Calculated results with some random noise added

Formula	Space group	Case	Method	Remark	Result
crystalline InGaZnO4, with Ga and Zn ordered in rows	-	nearest-neighbor pair of a V_O vacancy and a Sn_In substitution	approximate HSE06	-	pair binding energy (Sn_In(+1) + v_O(+2) → Sn_In–v_O(+3)) -0.82 eV
alpha-GaN	-	P_N-Ga_i pair	approximate HSE06	-	binding energy for all-neutral constituents 0.31 eV
α-Al2O3	-	substitutional Ge on the Al site adjacent to substitutional Y on the Al site	approximate HSE06	Ge_Al–Y_Al(-3) may not be converged; some electrons of Ge_Al–Y_Al(-3) may be the host's own; some electrons of Ge_Al(-3) may be the host's own	Fermi-level-dependent binding energy at the conduction band's bottom 0.71 eV
4H-SiC	P63mc	Si_C substitutional defect in the first coordination shell of one Si atom in place of a host C atom	approximate HSE06	-	binding energy (positive if they attract) (Si_C(+1) + Si_C(+1) → Si_C–Si_C(+2)) 1.22 eV